Values estimated by a neural network for possibly hypothetical materials (not simulated directly):

[ML-DFT-r2SCAN] tetragonal Hf2TaBi (space group P4/nmm, No. 129): electron-phonon resistivity at 300 K = 47 μΩ·cm
[ML-DFT-r2SCAN] monoclinic Sc7CoSi7Os3Au7 (space group P2/m, No. 10): electron-phonon resistivity at 300 K = 53 μΩ·cm
[ML-DFT-PBEsol] orthorhombic Sn3Ni3Si2 (space group Pnma, No. 62): electron-phonon resistivity at 300 K = 17.8 μΩ·cm
[ML-DFT-r2SCAN] tetragonal WCuSi2 (space group I4/mmm, No. 139): electron-phonon resistivity at 300 K = 17.0 μΩ·cm
[ML-DFT-r2SCAN] pseudocubic C3P4: electron-phonon resistivity at 300 K = 25.2 μΩ·cm
[ML-PBEsol + spin-orbit coupling] ScGe (space group P4/mmm): electron-phonon resistivity at 300 K = 24.1 μΩ·cm
[ML-DFT-r2SCAN] hexagonal LaAg5 (space group P6/mmm, No. 191): electron-phonon resistivity at 300 K = 26.4 μΩ·cm
[ML-DFT-r2SCAN] Ga2C (space group P21/m): electron-phonon resistivity at 300 K = 28.0 μΩ·cm
[ML-PBEsol + spin-orbit coupling] orthorhombic As2B (space group Cmcm, No. 63): electron-phonon resistivity at 300 K = 19.9 μΩ·cm
[ML-DFT-r2SCAN] monoclinic Ca5Ag4 (space group P21/c, No. 14): electron-phonon resistivity at 300 K = 24.9 μΩ·cm
[ML-DFT-r2SCAN] orthorhombic Pa3BiS2 (space group Immm, No. 71): electron-phonon resistivity at 300 K = 49 μΩ·cm
[ML-DFT-r2SCAN] orthorhombic Be3Ge9Ir8 (space group Cmmm, No. 65): electron-phonon resistivity at 300 K = 35.3 μΩ·cm
[ML-PBEsol + spin-orbit coupling] tetragonal Pt4Sb (space group P4/nmm, No. 129): electron-phonon resistivity at 300 K = 33.4 μΩ·cm
[ML-DFT-r2SCAN] V2Si (space group I4/mcm): electron-phonon resistivity at 300 K = 75 μΩ·cm
[ML-DFT-r2SCAN] Pd13P3 (space group Fd-3m): electron-phonon resistivity at 300 K = 34.3 μΩ·cm
[ML-DFT-r2SCAN] orthorhombic Y3Hf2CdS2 (space group Pmm2, No. 25): electron-phonon resistivity at 300 K = 70 μΩ·cm
[ML-DFT-r2SCAN] Nb32Ge15B (space group Cm): electron-phonon resistivity at 300 K = 68 μΩ·cm
[ML-DFT-r2SCAN] tetragonal Pd2Ag11Zn7 (space group P4/mmm, No. 123): electron-phonon resistivity at 300 K = 6.6 μΩ·cm
[ML-DFT-r2SCAN] tetragonal CaMg4Ge2 (space group P42/mnm, No. 136): electron-phonon resistivity at 300 K = 37.3 μΩ·cm
[ML-DFT-PBEsol] tetragonal Ti2FeGa (space group P4/mmm, No. 123): electron-phonon resistivity at 300 K = 35.4 μΩ·cm
[ML-DFT-r2SCAN] cubic YRh3C (space group Pm-3m, No. 221): electron-phonon resistivity at 300 K = 24.9 μΩ·cm
[ML-DFT-PBEsol] tetragonal Ag2MgAl (space group I4mm, No. 107): electron-phonon resistivity at 300 K = 6.0 μΩ·cm
[ML-DFT-r2SCAN] trigonal Ca4La3Ga8Ge4 (space group P3, No. 143): electron-phonon resistivity at 300 K = 120 μΩ·cm
[ML-DFT-r2SCAN] tetragonal Zr2IrGe2 (space group P4/mbm, No. 127): electron-phonon resistivity at 300 K = 71 μΩ·cm